SmZr on amorphous ZrO2
functional: ML-r²SCAN
remark: a learned potential made the glass; this method failed a lab check
effective workfunction Φ_eff: 3.6 eV

crystalline Al3Ag on amorphous SiO2
functional: ML-r²SCAN
remark: a learned potential made the glass; this method failed a lab check
effective workfunction Φ_eff: 3.8 eV

Mn3W gate on a-ZrO2
functional: ML-r²SCAN
remark: a learned potential made the glass; this method failed a lab check
effective workfunction Φ_eff: 4.2 eV

ZrTl on amorphous SiO2
functional: ML-r²SCAN
remark: a learned potential made the glass; this method failed a lab check
effective workfunction Φ_eff: 4.0 eV

crystalline Ru gate on a-SiO2
functional: ML-r²SCAN
remark: a learned potential made the glass; this method failed a lab check
effective workfunction Φ_eff: 4.6 eV

Ru3Os on amorphous HfO2
functional: ML-r²SCAN
remark: a learned potential made the glass; this method failed a lab check
effective workfunction Φ_eff: 4.4 eV

largely disordered NiMo gate on a-Al2O3
functional: ML-r²SCAN
remark: a learned potential made the glass; this method failed a lab check
effective workfunction Φ_eff: 4.3 eV

Ti3Ni on amorphous Al2O3
functional: ML-r²SCAN
remark: a learned potential made the glass; this method failed a lab check
effective workfunction Φ_eff: 3.7 eV

crystalline NbAlC2 on amorphous HfO2 with 4.5 O/nm² between them
functional: ML-r²SCAN
remark: a learned potential made the glass; this method failed a lab check
effective workfunction Φ_eff: 3.8 eV

BaTa on amorphous ZrO2
functional: ML-r²SCAN
remark: a learned potential made the glass; this method failed a lab check
effective workfunction Φ_eff: 3.5 eV

Pb3Lu gate on a-SiO2
functional: ML-r²SCAN
remark: a learned potential made the glass; this method failed a lab check
effective workfunction Φ_eff: 3.9 eV

CdRu gate on a-Al2O3, interfacial oxygen 7 nm⁻²
functional: ML-r²SCAN
remark: a learned potential made the glass; this method failed a lab check
effective workfunction Φ_eff: 5.1 eV

largely disordered AlAu on amorphous HfO2
functional: ML-r²SCAN
remark: a learned potential made the glass; this method failed a lab check
effective workfunction Φ_eff: 3.6 eV

Nb3La gate on a-ZrO2
functional: ML-r²SCAN
remark: a learned potential made the glass; this method failed a lab check
effective workfunction Φ_eff: 3.6 eV

crystalline Ru3Tc gate on a-HfO2
functional: ML-r²SCAN
remark: a learned potential made the glass; this method failed a lab check
effective workfunction Φ_eff: 4.4 eV

crystalline TaV on amorphous ZrO2 with 2 O/nm² between them
functional: ML-r²SCAN
remark: a learned potential made the glass; this method failed a lab check
effective workfunction Φ_eff: 3.7 eV

C3Ga gate on a-ZrO2
functional: ML-r²SCAN
remark: a learned potential made the glass; this method failed a lab check
effective workfunction Φ_eff: 4.1 eV

largely disordered AgOs gate on a-SiO2
functional: ML-r²SCAN
remark: a learned potential made the glass; this method failed a lab check
effective workfunction Φ_eff: 4.0 eV

InBi gate on a-ZrO2
functional: ML-r²SCAN
remark: a learned potential made the glass; this method failed a lab check
effective workfunction Φ_eff: 4.2 eV

Pd3Cu on amorphous SiO2
functional: ML-r²SCAN
remark: a learned potential made the glass; this method failed a lab check
effective workfunction Φ_eff: 4.7 eV

crystalline Au3TiN4 gate on a-HfSiO4
functional: ML-r²SCAN
remark: a learned potential made the glass; this method failed a lab check
effective workfunction Φ_eff: 4.7 eV

Pt3Lu gate on a-SiO2
functional: ML-r²SCAN
remark: a learned potential made the glass; this method failed a lab check
effective workfunction Φ_eff: 4.4 eV

ZnRu on amorphous HfO2
functional: ML-r²SCAN
remark: a learned potential made the glass; this method failed a lab check
effective workfunction Φ_eff: 3.9 eV

crystalline ZnTi gate on a-ZrO2
functional: ML-r²SCAN
remark: a learned potential made the glass; this method failed a lab check
effective workfunction Φ_eff: 3.7 eV